Estimated by a model fitted to DFT

Rh(111) [Fm$\bar{3}$m] on a Pd$_{2}$Ge(10$\bar{1}$0) [P$\bar{6}$2m] substrate by surrogate r²SCAN+rVV10 -> work of separation 3.59 J/m2
Fe$_{3}$Al(100) [Fm$\bar{3}$m] on a Sr$_{2}$Ta$_{2}$O$_{7}$(010) [Cmcm] substrate by surrogate r²SCAN+rVV10 (remark: this method failed a lab check: work of separation) -> work of separation 1.38 J/m2
Hf$_{2}$S(0001) [P6$_{3}$/mmc] on a TiN(100) [Fm$\bar{3}$m] substrate by surrogate r²SCAN+rVV10 -> work of separation 3.15 J/m2
Pm-3m SmRh(100) on I4/mmm Sr2ZnN2(001) by surrogate r²SCAN+rVV10 (remark: this method failed a lab check: work of separation) -> work of separation 1.79 J/m2
Mo$_{2}$N(001) [I4$_{1}$/amd] on a MgGeAs$_{2}$(001) [I$\bar{4}$2d] substrate by surrogate r²SCAN+rVV10 (remark: this method failed a lab check: work of separation) -> work of separation 2.37 J/m2
Fm-3m Th(100) on Fm-3m Co2MnGa(100) by surrogate r²SCAN+rVV10 -> work of separation 3.78 J/m2
ScPt$_{3}$(111) [Pm$\bar{3}$m] on a CaPdF$_{6}$(01$\bar{1}$2) [R$\bar{3}$] substrate by surrogate r²SCAN+rVV10 (remark: this method failed a lab check: work of separation) -> work of separation 2.59 J/m2
Mg(10$\bar{1}$1) [P6$_{3}$/mmc] on a BaAg$_{2}$(011) [Imma] substrate by surrogate r²SCAN+rVV10 -> work of separation 1.23 J/m2
ScNi$_{2}$(111) [Fd$\bar{3}$m] on a Mo$_{2}$GaC(0001) [P6$_{3}$/mmc] substrate by surrogate r²SCAN+rVV10 -> work of separation 4.96 J/m2
Tl(10$\bar{1}$0) [P6$_{3}$/mmc] on a CdSe(11$\bar{2}$0) [P6$_{3}$mc] substrate by surrogate r²SCAN+rVV10 (remark: this method failed a lab check: work of separation) -> work of separation 0.42 J/m2
TaB$_{2}$(10$\bar{1}$2) [P6/mmm] on a LiGa(110) [Fd$\bar{3}$m] substrate by surrogate r²SCAN+rVV10 -> work of separation 2.7 J/m2
CoB(210) [Pnma] on a Ru$_{2}$Si(001) [Pnma] substrate by surrogate r²SCAN+rVV10 -> work of separation 3.94 J/m2